CoZr2Hf2 (No. 143) was studied in ML-DFT-r2SCAN, where its net magnetic moment μ equals 0.001 μB per atom.